# Surrogate-model predictions for possibly hypothetical materials (not first-principles results)

Task: estimate the ML-r²SCAN result for the (320) surface of YAsSe3 (space group Pna21).
Answer: estimated surface band gap 0.83 eV

Task: estimate the ML-r²SCAN+rVV10 result for the (111) surface of Rb2TcI6 (space group Fm-3m).
Answer: estimated surface band gap 0.92 eV

Q: What does ML-r²SCAN+rVV10 give for a BaAs₂O₄(100) slab (space group C2)?
A: The estimated surface band gap is 4.02 eV.

Q: What does ML-r²SCAN+rVV10 give for a Ra₃Zn₂TeSe₃O(110) slab (space group I-42d)?
A: The estimated surface band gap is 1.79 eV.

Task: estimate the ML-r²SCAN result for the (001) surface of ZnSe2O5 (space group Pbcn).
Answer: estimated surface band gap 3.52 eV

Q: What does ML-r²SCAN+rVV10 give for the (100) surface of ZrBeS2 (space group Pmn21)?
A: The estimated surface band gap is 0.30 eV.

Q: What does ML-r²SCAN give for the (010) surface of InOF (space group P21/c)?
A: The estimated surface band gap is 1.89 eV.

Q: What does ML-r²SCAN+U give for a Ca₂V₂O₇(130) slab (space group C2/m)?
A: The estimated surface band gap is 3.26 eV.

Task: estimate the ML-r²SCAN result for a SrBe(VO₄)F(001) slab (space group P1).
Answer: estimated surface band gap 3.56 eV

Task: estimate the ML-r²SCAN result for the (111) surface of Bi3YO6 (space group Ia-3).
Answer: estimated surface band gap 2.50 eV

Task: estimate the ML-r²SCAN+U result for the (001) surface of SrCr2(P2O7)2 (space group P-1).
Answer: estimated surface band gap 1.91 eV

Task: estimate the ML-r²SCAN result for a La₃BiO₃(001) slab (space group C2/m).
Answer: estimated surface band gap 0.26 eV

Task: estimate the ML-r²SCAN result for the (100) surface of Li2CaGeO4 (space group I-42m).
Answer: estimated surface band gap 4.22 eV

Task: estimate the ML-r²SCAN result for a SnZrO₃(010) slab (space group Amm2).
Answer: estimated surface band gap 2.27 eV

Task: estimate the ML-r²SCAN+U result for the (110) surface of Rb2FrCoF6 (space group Immm).
Answer: estimated surface band gap 2.31 eV

Task: estimate the ML-r²SCAN+rVV10 result for a KBiTe₂(0001) slab (space group R-3m).
Answer: estimated surface band gap 1.30 eV

Q: What does ML-r²SCAN give for the (100) surface of Ga3Si6N11 (space group P4bm)?
A: The estimated surface band gap is 1.92 eV.

Q: What does ML-r²SCAN+U give for a BaCaFeF₇(011) slab (space group P2₁/c)?
A: The estimated surface band gap is 3.16 eV.

Q: What does ML-r²SCAN give for the (10-11) surface of BaAg2Te2 (space group P-3m1)?
A: The estimated surface band gap is 1.28 eV.

Task: estimate the ML-r²SCAN result for the (0001) surface of CuZnScO3 (space group R3m).
Answer: estimated surface band gap 0.93 eV

Q: What does ML-r²SCAN give for a Bi₂Ga₄O₉(041) slab (space group Pbam)?
A: The estimated surface band gap is 2.93 eV.

Q: What does ML-r²SCAN+rVV10 give for a Zr₂SeO₃(131) slab (space group C2/m)?
A: The estimated surface band gap is 1.76 eV.

Task: estimate the ML-r²SCAN result for a PbMg₂₄Zn₄Ni₃O₃₂(112) slab (space group I4/mmm).
Answer: estimated surface band gap 1.33 eV

Task: estimate the ML-r²SCAN result for a Sr₃Cu₂Sc₂O₅S₂(101) slab (space group I4/mmm).
Answer: estimated surface band gap 1.94 eV

Task: estimate the ML-r²SCAN result for a La₂CdPtO₆(001) slab (space group P2₁/c).
Answer: estimated surface band gap 1.46 eV

Q: What does ML-r²SCAN give for a (110) slab of Zn₂O(SeO₄) (space group C2/m)?
A: The estimated surface band gap is 2.37 eV.

Q: What does ML-r²SCAN give for a Be₂ZnS₃(100) slab (space group Fdd2)?
A: The estimated surface band gap is 3.47 eV.

Task: estimate the ML-r²SCAN result for a RhVO₄(112) slab (space group Cmcm).
Answer: estimated surface band gap 0.17 eV

Q: What does ML-r²SCAN give for a Li₃Ag₆PSe₇(100) slab (space group Pmn2₁)?
A: The estimated surface band gap is 0.76 eV.

Q: What does ML-r²SCAN give for a Ba₃Al₂P₄(100) slab (space group C2/c)?
A: The estimated surface band gap is 1.42 eV.

Q: What does ML-r²SCAN+U give for a Sr₃Gd₃Nb₄Cr₅O₂₄(001) slab (space group P-1)?
A: The estimated surface band gap is 0.77 eV.

Q: What does ML-r²SCAN give for the (010) surface of Ba2CeO4 (space group Pbam)?
A: The estimated surface band gap is 2.35 eV.